We study cubic RbSbWO6 (Fd-3m), whose ML-estimated band gap is 3.5 electronvolts.